# Properties predicted by machine learning for possibly hypothetical materials (not simulated directly)

Calculations on the GaN/a-Al0.5Be0.5O0.76N0.33 interface with ML-r2SCAN with hybrid band edges (remark: a learned potential made the glass; this method failed a lab check) yield a band offset CBM(Al0.5Be0.5O0.76N0.33) − CBM(GaN) of 2.3 eV. Calculations on MnIrPd6 [Fm-3m] with ML-r2SCAN yield a shear modulus μ of 69 GPa. With ML-r2SCAN+rVV10, we obtain for YNiBi(110) (F-43m) covered by BiNbO4(010) (Pnna) (remark: this method failed a lab check) a work of separation (WoS) of 1.5 J m-2. With ML-HSE06, we obtain for Sc6Pt4O17 (001) [P2/c] (from the bulk band edges) an ionization energy of 6.2 eV. Calculations on amorphous (SrO)0.66(SiO2)0.25(TiO2)0.09 with an ML model of a learned potential yield a mass density of 4.0 g cm⁻³. Calculations on Fe3AlH (110) [Pm-3m] with ML-r2SCAN yield a surface formation energy of 2.0 J m-2. With ML-r2SCAN, we obtain for LiMgPdSn-type MnCoNiGa a heat of formation of -0.4 eV/atom. With ML-r2SCAN, we obtain for the neutral Se vacancy in RbYSe2 [P6_3/mmc] (Se-rich chemical potentials) a formation enthalpy of 5.0 eV.